## trivanadium heptoxide (space group P2_1/m, monoclinic)
ML-r²SCAN results
bulk modulus B: 67 GPa

## Pm-3m YPt3(111) on R-3m Bi2Te3(0001)
ML-r²SCAN+rVV10 with HSE06 band edges results
remark: this method failed a lab check
φBn: -0.65 eV

## Cu2BeGeK4 (102) surface (space group P2_1, monoclinic), from the bulk band edges
ML-r²SCAN results
valence band maximum below the vacuum level: 2.16 eV

## amorphous SiO2/HfO2 with an oxide layer of 75% Dy and 25% Y
ML-r²SCAN results
remark: a learned potential made the glass; this method failed a lab check; the HfO2 is largely crystalline
ΔVT: -0.388 V

## BAs(001) covered by Nb3Ga2
ML-r²SCAN results
specific interfacial energy: 1.17 J m-2

## CdZnGe2N4 (space group I-4, tetragonal)
ML-r²SCAN results
effective mass of holes: 1.13 m_e

## amorphous SiO2/HfO2 with a mixed-oxide dipole layer (50% Cs, 50% V)
ML-r²SCAN results
remark: a learned potential made the glass; this method failed a lab check; the HfO2 is largely crystalline
ΔVT: -1.273 V

## TiRh2MgO6 (space group R3, rhombohedral)
ML-r²SCAN results
effective mass of holes: 4.2 m_e

## MgTi3Be3SnO12 (space group Pmn21)
ML-r²SCAN results
electron effective mass m*: 3.2 m_e

## MgGa2Se4 (space group I-4), (101) surface
ML-r²SCAN results
valence band maximum below the vacuum level: 6.02 eV

## HgCuRa2O4 (space group P4bm, tetragonal)
ML-r²SCAN results
electron effective mass m*: 1.15 m_e

## GaAs/In0.25Al0.75As0.3125P0.6875 heterostructure (substrate: InAs(001))
ML-HSE06 + SOC results
remark: this method failed a lab check
Ec(second layer) - Ec(first layer): 0.48 eV

## Al4Ca3S9 (space group Cmm2, orthorhombic)
ML-DD-RSH-CAM with spin-orbit coupling results
estimated electronic band gap: 5.11 eV

## Pb3Zr4Hf2C4 (space group P-6m2, hexagonal)
ML-r²SCAN results
formation energy from the elements: -0.81 eV/atom

## NiSrSeO5 (space group P1, triclinic)
ML-HSE06 results
estimated electronic band gap: 3.64 eV

## Dy2SF4 (10-11) surface (space group P6_3mc, hexagonal)
ML-r²SCAN results
surface energy per unit area: 0.82 J m-2